compound	space group	system	functional	remark	result
CoPd₅Sb₂	I4/mcm, no. 140	-	ML-r2SCAN	-	bulk modulus 147 GPa
GaBa₂F₇	P2₁/c, no. 14	-	ML-r2SCAN	-	enthalpy of formation -3.70 eV atom⁻¹
In₂Al₂BaO₇	R3̄c, no. 167	-	ML-r2SCAN	-	ion-clamped dielectric constant (r²SCAN) 3.32
Pd₄Se(100) grown on trigonal La₂O₃(0001)	-	-	ML-r2SCAN+rVV10	this method failed a lab check	separation work 1.39 J/m2
4H-SiC covered by a-Zn₀.₇In₀.₃O₁.₁₅	-	-	ML-r2SCAN with hybrid band edges	a learned potential made the glass; this method failed a lab check	conduction-band offset ΔE_c (Zn₀.₇In₀.₃O₁.₁₅ minus 4H-SiC) -1.85 eV
Si covered by a-Si₀.₉Zn₀.₁O₁.₉	-	-	ML-r2SCAN with hybrid band edges	a learned potential made the glass; this method failed a lab check	conduction-band offset ΔE_c (Si₀.₉Zn₀.₁O₁.₉ minus Si) 2.58 eV
Al₃Rh₃HfIr₂	Amm2, no. 38	-	ML-r2SCAN	-	estimated VBM–CBM gap 0.00 eV
β-AlIn0.5Ga0.5O3/β-In0.25Ga1.75O3 on β-Ga2O3(010)	-	-	an ML model of a dielectric-dependent hybrid with spin–orbit coupling	this method failed a lab check	valence-band offset (β-AlIn₀.₅Ga₀.₅O₃ minus β-In₀.₂₅Ga₁.₇₅O₃) -0.01 eV
Al₆ScMg₂Ca₃	P3m1, no. 156	(112̄0) surface	ML-PBEsol	-	WF 3.62 eV
V₂AlBAs₂P₂O₁₆	C2, no. 5	(111) surface, from the bulk band edges	ML-r2SCAN+U	-	E_vac − E_VBM 7.44 eV
HfY₂O₅	Fd3̄m, no. 227	N_O	ML-r2SCAN+rVV10 with HSE06 band edges	further charges may be stable	trap level E_t − E_v (0/1-) 1.88 eV
amorphous Se28Ge20S52	-	-	ML-r2SCAN+D3	a learned potential made the glass	formation energy per atom -0.13 eV atom⁻¹
amorphous Hf₀.₆₈Zr₀.₂₄La₀.₀₈O₀.₉₆N₀.₆₆₇	-	-	ML-r2SCAN	a learned potential made the glass	static relative permittivity 25.4
amorphous As₅₀Ge₁₄Se₃₆	-	-	ML-r2SCAN+D3	a learned potential made the glass	formation energy per atom 0.00 eV atom⁻¹
BaCu₂S₂(001) on top of Ba₂CaWO₆(110)	-	-	ML-r2SCAN+rVV10 with HSE06 band edges	-	valence-band offset (BaCu₂S₂ minus Ba₂CaWO₆) 2.84 eV
K₂CoO₈P₂	P4bm, no. 100	-	ML-HSE06	-	high-frequency dielectric constant 2.63